Surrogate-model predictions

* alpha-tin monoxide (space group P4/nmm, No. 129), P–Li complex (P_O–Li_i): surrogate HSE06 E_bind (positive = bound) for P_O^- + Li_i^+ -> (P_O–Li_i)^0 0.49 eV
* 4H-silicon carbide, F–vacancy complex (F_Si–V_Si): estimated HSE06 E_bind (positive = bound) for F_Si^+ + V_Si^0 -> (F_Si–V_Si)^+ 1.97 eV
* wurtzite zinc oxide, Na–K complex (Na_Zn–K_i): ML-predicted HSE06 E_bind (positive = bound) for Na_Zn^- + K_i^+ -> (Na_Zn–K_i)^0 0.69 eV
* diamond cubic Si (space group Fd-3m), P on Si's site next to interstitial H: ML-predicted HSE06 E_bind (positive = bound) for P_Si^+ + H_i^- -> (P_Si–H_i)^0 0.95 eV
* magnesium oxide (space group Fm-3m, No. 225), Sr–Cu complex (Sr_Mg–Cu_i): ML-HSE06 (remark: shallow levels aren't counted) (2+/3+) defect level above the top of the valence band 0.37 eV
* 2H-molybdenum disulphide (space group P63/mmc, No. 194), Hf–O complex (Hf_Mo–O_S): ML-HSE06 (remark: shallow levels aren't counted) (−/0) defect level above the top of the valence band 0.21 eV
* cubic scandia (space group Ia-3, No. 206), Re–S complex (Re_Sc–S_O): ML-estimated HSE06 (remark: shallow levels aren't counted) (+/2+) defect level below the bottom of the conduction band 2.65 eV
* theta-Al2O3 (space group C2/m), B on Al's site next to interstitial C: ML-estimated HSE06 (remark: shallow levels aren't counted) (2−/−) defect level above the top of the valence band 5.28 eV